C8H9N3O [P-1] by ML-r2SCAN -> ε_∞ (r2SCAN) 2.95
LaSiAs2F(110) surface [Pca21] by ML-r2SCAN -> ionization energy 4.61 eV
BaSnO3(100)/ZnSe2(100) by ML-r²SCAN+rVV10 with HSE06 band edges -> hole barrier from BaSnO3 into ZnSe2 -1.71 eV
TiFeIrIn intermetallic [F-43m] by ML-r2SCAN (remark: without LO-TO splitting) -> maximum zone-center phonon frequency (no LO-TO splitting) 237 1/cm
yttrium iron silicide (Y24FeSi7) [Pm], (111) surface by ML-r2SCAN -> surface energy γ 1.14 J m-2
SiO2/HfO2 (amorphous, oxide dipole layer with Ga/Po = 75/25) by ML-r2SCAN (remark: a learned potential made the glass; this method failed a lab check; the HfO2 is largely crystalline) -> threshold voltage shift -0.291 V
Zr [P6/mmm], dilute-limit Mn incorporation by ML-r2SCAN -> solution energy E_sol (elemental solute reference) 0.37 eV
KCaGeAs2 [P-1] by ML-DD-r²SCANH with spin-orbit coupling -> predicted band-gap energy 1.41 eV
crystalline AgHf on amorphous Al2O3 with 4.5 O/nm² between them by ML-r2SCAN (remark: a learned potential made the glass; this method failed a lab check) -> WF_eff 3.77 eV
gallium arsenide (Ga5As6) [C2/m] by ML-r2SCAN -> E_form -0.24 eV per atom
crystalline Ti3HfN4 gate electrode on ZrO2, with 7 interfacial O atoms per nm² by ML-r2SCAN (remark: a learned potential made the glass) -> ideal work of separation with unrelaxed surfaces 4.94 J m-2
LaCu2In [Fm-3m], (111) surface by ML-RPBE -> RPBE-calculated hydrogen adsorption energy ΔE_H* -0.41 eV